Properties predicted by machine learning for materials that may not exist (not simulated directly)

* glassy silicon tantalum magnesium titanium oxide (Si0.48Ta0.38Mg0.1Ti0.04O2.09): ML-hybrid DFT (HSE06) (remark: a learned potential made the glass) predicted bandgap energy with band tails included 4.81 eV
* Co4 Mn1 V1 (I4/mmm): ML-r2SCAN, quasi-harmonic to first order r2SCAN-calculated average linear thermal expansivity at T = 300 K 10.2 10⁻⁶/K
* interface of β-(Al0.125Ga0.875)2O3 with β-Al1.25In0.25Ga0.5O3, pseudomorphic on β-Al1.5Ga0.5O3(001): an ML model of a dielectric-dependent hybrid+SOC (remark: this method failed a lab check) band offset VBM(β-Al0.25Ga1.75O3) − VBM(β-Al1.25In0.25Ga0.5O3) 0.15 eV
* a-As2O5/4H-SiC insulator-semiconductor interface: ML-r2SCAN with hybrid band edges (remark: a learned potential made the glass; this method failed a lab check) conduction-edge offset (As2O5 minus 4H-SiC) 0.67 eV
* glassy Se-P-Y (39 at.% P and 21 at.% Y, balance Se): ML-r2SCAN+rVV10 (remark: a learned potential made the glass) mass density (ρ) 4.28 g/cm³
* Fm-3m ThP(100) on P4/nmm SmSF(001): ML-r2SCAN+rVV10 with HSE06 band edges (remark: this method failed a lab check; 4f levels left out) E_c − E_F at the interface -0.29 eV
* Tb3CuSiTe7 (P63): ML-hybrid DFT (HSE06) (remark: 4f levels left out) predicted band gap E_g 1.46 eV
* In0.3125Ga0.6875As0.8125Sb0.1875/MgSe0.9375Te0.0625 on InP(001): ML-HSE06+SOC (remark: this method failed a lab check) band offset VBM(In0.3125Ga0.6875As0.8125Sb0.1875) − VBM(MgSe0.9375Te0.0625) 1.73 eV
* Al2 Ca1 Pt6 Rh1 (I4/mmm), (001) slab: ML-DFT (r2SCAN) work function Φ 3.11 eV
* F7 Nb1 O5 Sn3 (C2): ML-hybrid DFT (HSE06) electronic contribution to the dielectric constant 3.09
* Cu, dilute Ti dopant: ML-DFT (r2SCAN) heat of solution ΔH_sol from the pure element 0.26 eV
* Ba2 Pt1 Sn1 (P2_1/m), (001) slab: ML-DFT (r2SCAN) work function Φ 1.69 eV
* As1 S2 Tl1 (R-3m), at 300 K: ML-r2SCAN+rVV10 isotopically pure lattice thermal conductivity 0.83 W/m-K
* Cs3KSr2Cd4S8 (C2/m): ML-hybrid DFT (HSE06) electronic contribution to the dielectric constant 4.16
* Mg1 O9 Se3 (P-1): ML-hybrid DFT (HSE06) predicted band gap E_g 4.85 eV
* glassy hafnium tellurium tantalum oxide (Hf0.59Te0.23Ta0.18O2.09): ML-r2SCAN+rVV10 (remark: a learned potential made the glass) mass density (ρ) 7.97 g/cm³
* Eu1 F5 K1 O1 (R3m): ML-DFT (r2SCAN) B_0 35.4 GPa
* Ra2InRuO6 (Fm-3m), (100) surface, from the bulk band edges: ML-hybrid DFT (HSE06) ionization potential (IP) 4.67 eV
* ScCdSn (I4/mmm), (001) surface: ML-r2SCAN+rVV10 surface energy γ 0.92 J/m²
* Ba2Zr3Co10BiO20 (Pc): ML-r2SCAN+U (remark: without LO-TO splitting) top zone-centre optical mode 710 cm-1
* SiO2(001) [P4_12_12]/BaS(100) interface: ML-r2SCAN+rVV10 (remark: this method failed a lab check) interfacial work of separation 1.49 J/m²
* Cr6 I10 Ni1 (P-1): ML-hybrid DFT (HSE06) predicted band gap E_g 1.37 eV
* Ba1 Nb1 O7 Re1 (P2_1), F_O, in the growth that favours it most: ML-r2SCAN with HSE06 band edges (remark: further charges may be stable) midgap formation energy -0.34 eV
* melt-quenched amorphous Co-B-Al (24 at.% B and 7 at.% Al, balance Co): ML-DFT (r2SCAN) (remark: a learned potential made the glass) per-atom formation energy -0.03 eV per atom
* C13H17NbOS (P-1): ML-r2SCAN+rVV10 effective mass of holes 10.3 m₀
* Ba6 Pd4 Pt14 Ta1 (Pm): ML-DFT (r2SCAN) modulus of rigidity (G) 40.5 GPa
* Mn (Fm-3m), dilute Si dopant: ML-DFT (r2SCAN) heat of solution ΔH_sol from the pure element -0.78 eV
* Li14ZnF16 (I4/mmm): ML-DFT (r2SCAN) enthalpy of formation -3.13 eV per atom
* Na2O (Fm-3m): ML-r2SCAN and r2SCAN+rVV10 electronic contribution to the dielectric constant 2.75
* Ba3Bi2V3O14 (P-1): ML-DFT (r2SCAN) effective mass of electrons 9.2 m₀
* Ag4 Ba4 Ge2 Te9 (Pbam), Sb_Te: ML-r2SCAN+rVV10 with HSE06 band edges (remark: further charges may be stable) (0/−1) acceptor level above the valence band 0.20 eV
* Zr (P63/mmc), dilute W solute: ML-DFT (r2SCAN) heat of solution ΔH_sol from the pure element 1.41 eV